Surrogate-model predictions

Sb(0001)/Si-terminated V3Si(111) interface by ML-r2SCAN+rVV10 (remark: this method has passed no lab check, and failed one on pairs that react) => ideal work of separation 1.52 J/m^2
TiSi2(010) [Fddd]/Mn5Si3-type Y5Si3(10-10) by ML-r2SCAN+rVV10 => ideal work of separation 2.55 J/m^2
fcc Cu(100)/trigonal Ag2F(01-11) by ML-r2SCAN+rVV10 => ideal work of separation 2.04 J/m^2
Sc(0001) on Mo5Si3(101) (W5Si3 structure) by ML-r2SCAN+rVV10 (remark: this method has passed no lab check, and failed one on pairs that react) => ideal work of separation 3.99 J/m^2